These calculated values have been blurred a little, so none is exact

baddeleyite-type HfO2, nearest-neighbor pair of a W atom occupying a Hf site and Ba at a Hf site | approximate HSE06 (remark: the host may rearrange around Ba_Hf(0)) | binding energy (positive if they attract) (between neutral defects): 4.43 eV
β-Ga2O3, C_O substitution paired with substitutional Li on the Ga sublattice | approximate HSE06 (remark: C_O–Li_Ga(-1) has rearranged away from the named sites) | fixed-charge binding energy (q = -1): 1.24 eV
α-quartz SiO2, S-on-O substitution as a nearest neighbour of As at a site normally held by Si | approximate HSE06 | binding energy (positive if they attract) (As_Si(0) + S_O(0) → As_Si–S_O(0)): 1.53 eV
monoclinic ZrO2, Si on Zr's site next to interstitial F | approximate HSE06 (remark: Si_Zr–F_i(+1) can rearrange into a lower defect; Si_Zr–F_i can rearrange into a lower defect; the host may rearrange around Si_Zr–F_i(+1); the host may rearrange around F_i(0); F_i can rearrange into a lower defect) | energy released by the reaction Si_Zr(+1) + F_i(0) → Si_Zr–F_i(+1): 0.97 eV
diamond cubic Si (Fd-3m), Te on the Si sublattice with Al substituting for Si as its nearest neighbour | approximate HSE06 | binding energy (positive if they attract) (Fermi level at the conduction band's bottom): 0.77 eV
zinc-blende GaP (F-43m), Si_Ga-V_Ga complex | approximate HSE06 (remark: Si_Ga–v_Ga can rearrange into a lower defect; v_Ga can rearrange into a lower defect) | binding energy (attraction positive) for Si_Ga(+1) + v_Ga(0) → Si_Ga–v_Ga(+1): 0.33 eV
diamond-cubic Ge (Fd-3m), S on Ge's site next to Sb on Ge's site | approximate HSE06 | binding energy for all-neutral constituents: 0.54 eV
θ-Al2O3, nearest-neighbour pair of N occupying one O site and the N-on-O substitution | approximate HSE06 | binding energy (positive if they attract) (Fermi level at mid-gap): 0.94 eV
HfZrO4 (Pc), C on O's site next to Mg on Hf's site, an ordered alloy | approximate HSE06 (remark: the host may rearrange around Mg_Hf(0)) | E_B (neutral): 5.65 eV
alpha-GaN, Mn on Ga's site next to P on N's site | approximate HSE06 | complex binding energy, Mn_Ga(+1) + P_N(0) → Mn_Ga–P_N(+1): 0.74 eV